# Machine-learning estimates for possibly hypothetical materials (not simulated directly)

| Formula | Functional | Remark | Valence offset (film less substrate) [eV] |
|---|---|---|---|
| cubic SrTiO3 (110) on top of trigonal SnSe2 (0001) | ML-r2SCAN+rVV10 with HSE06 band edges | - | -0.61 |
| PbFCl-type LaSF (001) on top of high-temperature hexagonal BaAl2O4 (10-10), coincidence cell 2 | ML-r2SCAN+rVV10 with HSE06 band edges | - | 1.28 |
| P21/c TlAsS2(001) on I4/mmm BaO2(001) | ML-r2SCAN+rVV10 with HSE06 band edges | - | 0.43 |
| tetragonal BaWO4 (101) on top of hexagonal AgCoO2 (10-10) | ML-r2SCAN+rVV10 with HSE06 band edges | - | -1.12 |
| hexagonal MoTe2 (0001) on top of sodalite-type Ca4Al6O13 (100) | ML-r2SCAN+rVV10 with HSE06 band edges | - | 1.45 |
| orthorhombic InSbS3 (001) on top of cubic perovskite RbCaF3 (100) | ML-r2SCAN+rVV10 with HSE06 band edges | - | 2.58 |
| cubic RbBr (100) on top of 4H SiC (0001)A | ML-r2SCAN+rVV10 with HSE06 band edges | - | -2.60 |
| hexagonal CaAgAs (10-10) on top of cubic Bi4Si3O12 (110) | ML-r2SCAN+rVV10 with HSE06 band edges | - | 3.38 |
| Pm-3m KHgF3(100) on P213 RuSi(100) | ML-r2SCAN+rVV10 with HSE06 band edges | - | -1.70 |
| tetragonal CuGaS2 (103) on top of monoclinic Ba3As14 (010) | ML-r2SCAN+rVV10 with HSE06 band edges | - | 0.10 |
| hexagonal WSe2 (0001) on top of rhombohedral BaGeF6 (11-20) | ML-r2SCAN+rVV10 with HSE06 band edges | - | 5.47 |
| orthorhombic SrV2O6 (100) on top of hexagonal SrTa4O11 (10-12) | ML-r2SCAN+rVV10 with HSE06 band edges | - | -2.40 |
| cubic InP (100) on top of kesterite-type Cu2ZnSnS4 (001), coincidence cell 2 | ML-r2SCAN+rVV10 with HSE06 band edges | - | 0.10 |
| orthorhombic CdP2 (110) on top of hexagonal ScAl3C3 (0001) | ML-r2SCAN+rVV10 with HSE06 band edges | - | -0.86 |
| tetragonal Bi2OS2 (001) on top of B1 MgO (100) | ML-r2SCAN+rVV10 with HSE06 band edges | - | 1.12 |
| tetragonal AuI (001) on top of rhombohedral Sb2TeSe2 (0001) | ML-r2SCAN+rVV10 with HSE06 band edges | - | -0.17 |
| cubic BaS (100) on top of cubic GaN (110) | ML-r2SCAN+rVV10 with HSE06 band edges | - | 0.08 |
| tetragonal Ca4Sb2O (001) on top of loellingite FeAs2 (010) | ML-r2SCAN+rVV10 with HSE06 band edges | - | 0.56 |
| cubic Cs2TeCl6 (110) on top of cubic BaO (100), coincidence cell 2 | ML-r2SCAN+rVV10 with HSE06 band edges | - | -2.11 |
| spinel MgSc2S4 (110) on top of hexagonal MoS2 (0001) | ML-r2SCAN+rVV10 with HSE06 band edges | - | -0.79 |
| cuprite Cu2O (110) on top of post-perovskite CaPtO3 (110) | ML-r2SCAN+rVV10 with HSE06 band edges | - | 0.33 |
| Fm-3m SrS(100) on R-3m NaLuS2(10-14) | ML-r2SCAN+rVV10 with HSE06 band edges | - | -0.16 |
| cubic CsAu (110) on top of monoclinic Ga2O3 (100) | ML-r2SCAN+rVV10 with HSE06 band edges | - | 3.24 |
| Pn-3m Ag2O(110) on Cmcm DyCl3(001), fit 2 | ML-r2SCAN+rVV10 with HSE06 band edges | 4f levels left out | 3.28 |
| trigonal SrSb2O6 (10-11) on top of hexagonal MoS2 (0001) | ML-r2SCAN+rVV10 with HSE06 band edges | - | -2.87 |
| cubic TlBr (100) on top of monoclinic Ba2TiO4 (10-1) | ML-r2SCAN+rVV10 with HSE06 band edges | - | 1.53 |
| F-43m BN(110) on P-4m2 InGaP2(112) [zincblende (110)] | ML-r2SCAN+rVV10 with HSE06 band edges | - | -2.08 |
| orthorhombic MgSiN2 (100) on top of orthorhombic YF3 (010) | ML-r2SCAN+rVV10 with HSE06 band edges | - | 4.56 |
| orthorhombic Sc2S3 (001) on top of zircon-type CaCrO4 (101) | ML-r2SCAN+rVV10 with HSE06 band edges | - | 2.78 |
| tetragonal MgF2 (110) on top of MgAgAs-type HoAuSn (110), coincidence cell 2 | ML-r2SCAN+rVV10 with HSE06 band edges | 4f levels left out | -7.13 |
| tetragonal CaO2 (001) on top of orthorhombic SrCaSn (100) | ML-r2SCAN+rVV10 with HSE06 band edges | - | -3.13 |
| F-43m ZnTe(100) on Pbca PdS2(001) | ML-r2SCAN+rVV10 with HSE06 band edges | - | 0.58 |